Surrogate-model predictions

V(111) (Im-3m) with a NbGe2(0001) (P6222) overlayer by ML-estimated r2SCAN+rVV10 -> work of separation W_sep 4.24 J/m2
FeSi2(110) (Cmce) with an YI3(0001) (R-3) overlayer by ML-estimated r2SCAN+rVV10 -> work of separation W_sep 0.36 J/m2
NbN(10-10) (P-6m2) with a Sb(0001) (R-3m) overlayer by ML-estimated r2SCAN+rVV10 -> work of separation W_sep 0.47 J/m2
Zr(10-11) (P63/mmc) with an Ag3Sn(021) (Pmmn) overlayer by ML-estimated r2SCAN+rVV10 -> work of separation W_sep 2.83 J/m2
Fm-3m BaF2(111) on F-43m AlP(111)A by ML-estimated r2SCAN+rVV10 -> work of separation W_sep 1.07 J/m2
TlInSe2(100) (I4/mcm) with a Cu(100) (Fm-3m) overlayer by ML-estimated r2SCAN+rVV10 (remark: this method failed a lab check: work of separation) -> work of separation W_sep 1.15 J/m2
Ba(110) on B-ended TiB2(0001) (aluminium diboride structure) by ML-estimated r2SCAN+rVV10 (remark: this method has passed no lab check, and failed one on pairs that react) -> work of separation W_sep 3.19 J/m2
Pt(111) on Co-ended CoSi(111) (FeSi structure) by ML-estimated r2SCAN+rVV10 (remark: this method has passed no lab check, and failed one on pairs that react) -> work of separation W_sep 3.84 J/m2
CaAl4O7(110) (C2/c) with a Nb(110) (Im-3m) overlayer by ML-estimated r2SCAN+rVV10 (remark: this method failed a lab check: work of separation) -> work of separation W_sep 2.12 J/m2
BiSe2(10-1) (C2/m) with a PdTe2(0001) (P-3m1) overlayer by ML-estimated r2SCAN+rVV10 (remark: this method failed a lab check: work of separation) -> work of separation W_sep 0.53 J/m2
Si2CN4(100) (Aea2) with a LiGa(110) (Fd-3m) overlayer by ML-estimated r2SCAN+rVV10 (remark: this method failed a lab check: work of separation) -> work of separation W_sep 1.32 J/m2
RbHoS2(11-20) (R-3m) with a ScGe2(010) (Cmcm) overlayer by ML-estimated r2SCAN+rVV10 (remark: this method failed a lab check: work of separation) -> work of separation W_sep 0.95 J/m2
SrMg2Bi2(0001) (P-3m1) with a PrPt2(111) (Fd-3m) overlayer by ML-estimated r2SCAN+rVV10 (remark: this method failed a lab check: work of separation) -> work of separation W_sep 1.94 J/m2
Co(111) (Fm-3m) with a Pd3Te2(110) (Cmcm) overlayer by ML-estimated r2SCAN+rVV10 -> work of separation W_sep 2.51 J/m2
Pd(111) on YAlO3(100) (orthorhombic perovskite structure) by ML-estimated r2SCAN+rVV10 (remark: this method failed a lab check: a work of adhesion's change between two substrates) -> work of separation W_sep 1.42 J/m2
Bi2GeTe4(0001) (R-3m) with a Zr2Se(100) (Pnnm) overlayer by ML-estimated r2SCAN+rVV10 (remark: this method failed a lab check: work of separation) -> work of separation W_sep 1.28 J/m2
Rh(001) in contact with layered boron nitride-structured BN(0001) by ML-estimated r2SCAN+rVV10 (remark: this method failed its lab check) -> work of separation W_sep 0.69 J/m2
Ca(001) in contact with RuB2(110) by ML-estimated r2SCAN+rVV10 (remark: this method has passed no lab check, and failed one on pairs that react) -> work of separation W_sep 2.46 J/m2
Ba3GeO(010) (Pnma) with a Cu3VSe4(100) (P-43m) overlayer by ML-estimated r2SCAN+rVV10 -> work of separation W_sep 1.38 J/m2
ZrAl3(101) (I4/mmm) with a Ti6Ge5(011) (Ibam) overlayer by ML-estimated r2SCAN+rVV10 -> work of separation W_sep 2.96 J/m2
SrPd2(100) (Fd-3m) with an IrSi(011) (Pnma) overlayer by ML-estimated r2SCAN+rVV10 -> work of separation W_sep 2.84 J/m2
P63/mmc Os(10-10) on Pmc21 InGaN2(010) [wurtzite (10-10)] by ML-estimated r2SCAN+rVV10 (remark: this method failed a lab check: work of separation) -> work of separation W_sep 2.72 J/m2
InSe(0001) (R3m) with a PtTe(0001) (R-3m) overlayer by ML-estimated r2SCAN+rVV10 (remark: this method failed a lab check: work of separation) -> work of separation W_sep 0.36 J/m2
Sr2Nb2O7(010) (Cmc21) with an AgAlS2(101) (I-42d) overlayer by ML-estimated r2SCAN+rVV10 -> work of separation W_sep 0.62 J/m2
CuI(110) (F-43m) with a TaNi2(112) (I4/mmm) overlayer by ML-estimated r2SCAN+rVV10 (remark: this method failed a lab check: work of separation) -> work of separation W_sep 1.78 J/m2
Ga(010) in contact with MgSiN2(100) by ML-estimated r2SCAN+rVV10 (remark: this method failed its lab check) -> work of separation W_sep 1.86 J/m2
Ag(111) on B-ended YB2(0001) (aluminium diboride structure) by ML-estimated r2SCAN+rVV10 (remark: this method has passed no lab check, and failed one on pairs that react) -> work of separation W_sep 3.05 J/m2
Zr3Te(100) (I-4) with a PtGe(001) (Pnma) overlayer by ML-estimated r2SCAN+rVV10 -> work of separation W_sep 3.03 J/m2
PbClF(001) (P4/nmm) with a PtGe(001) (Pnma) overlayer by ML-estimated r2SCAN+rVV10 (remark: this method failed a lab check: work of separation) -> work of separation W_sep 0.34 J/m2
CuCrO2(01-12) (R-3m) with a SrCN2(01-12) (R-3m) overlayer by ML-estimated r2SCAN+rVV10 -> work of separation W_sep 0.95 J/m2
F-43m TiPtGe(110) on Amm2 BaTiO3(100) by ML-estimated r2SCAN+rVV10 -> work of separation W_sep 2.03 J/m2
CuI(10-10) (P63mc) with a HfB2(11-20) (P6/mmm) overlayer by ML-estimated r2SCAN+rVV10 (remark: this method failed a lab check: work of separation) -> work of separation W_sep 1.59 J/m2